Estimates, from a fitted model

Columns: ML-estimated thermal conductivity [W/(m K)]; ML-estimated volume per atom [Å³ per atom]
VSi2HO6: 5.7 10.5
Cs3Pr2I6Cl3 [P-3m1]: 0.364 42
Sr3MnIn7Ir3Pd4: 17.0 21
aluminum monoselenide: 14.3 24
Cd0.38Be0.62Te (cadmium beryllium telluride): 3.82 26
Zn0.9Ge0.1Se: 3.71 23
SrBiPbSe3F: 0.67 26
Tm2Ru2O7 (thulium ruthenium oxide): 3.56 11.7
Al0.6In0.4N (aluminum indium nitride): 22.0 12.2
HfCoAs (hafnium cobalt arsenide): 6.3 14.9
BiCSbO6: 2.37 12.9
Yb3Fe5O12 (ytterbium iron oxide): 5.2 11.8
Nd6NiO10: 2.14 13.9
MnCo3SiH3O6: 2.57 9.8
Gd2Mn2O7: 4.23 11.3
InGeS3 [R-3]: 1.97 22